Estimates, from a fitted model

Table. ML-estimated band gap [eV].
Sr$_{2}$GeSe$_{2}$S$_{2}$ | 2.65
Na$_{0.2}$K$_{0.8}$InSe$_{2}$ | 2.54
CeKSe$_{3.96}$S$_{0.04}$ | 1.54
Ba$_{2}$Ge$_{0.36}$Si$_{0.64}$ | 0.56
NaEuCoHI$_{5}$ | 2.06
Sm$_{8}$S$_{6.14}$Te$_{8.86}$ | 0.93
Cs$_{2}$SnBr$_{0.7}$Cl$_{5.3}$ [Fm-3m] | 4.13
LiInCd$_{2}$S$_{4}$ | 2.91
NaCuSnSe$_{3}$ | 1.23
Gd$_{2}$FeMnO$_{6}$ [P2$_{1}$/c] | 1.19
K$_{4}$Cu$_{9}$(AsTe$_{3}$)$_{4}$ | 0.99
La$_{0.9}$Y$_{0.1}$H$_{3}$ | 2.02
Ba$_{1.812}$H$_{2.618}$Cl$_{0.4}$Br$_{0.6}$ | 3.17
ZnSb$_{2}$WO$_{7}$ | 3.28
Cs$_{2}$HgBi$_{9}$O$_{9}$ | 1.63
NaTb$_{4}$Si$_{2}$SbO$_{12}$ | 4.41
manganese germanium diarsenide | 0.85
AgIn$_{0.15}$Ga$_{0.85}$S$_{2}$ | 2.55
K3O2AsSe11 | 1.94
Hg3Sc2(SCl4)2 | 3.48
Ge$_{0.08}$Sn$_{0.92}$S | 1.16
Mn0.9Co0.1CO3 [R-3c] | 4.49
ZnFeTeSe | 1.17
RuS1.2Se0.8 | 1.18
GaAs0.66Sb0.34 | 0.87
Gd$_{0.98}$Eu$_{0.01}$Al$_{0.95}$Tb$_{0.01}$Fe$_{0.05}$O$_{3}$ | 4.98
SrFe$_{2}$Sb$_{2}$ [I4/mmm] | 0.12
CsCeZnSe3 | 2.41
La$_{4}$Si$_{3}$S$_{6}$O$_{6}$ | 4.22
NaMn$_{0.61}$Sn$_{1.39}$O$_{4}$ | 2.48
H$_{4}$IN$_{0.98}$O$_{4}$F$_{0.02}$ | 3.70
EuAl$_{2}$P$_{2}$ [P6$_{3}$/mmc] | 0.76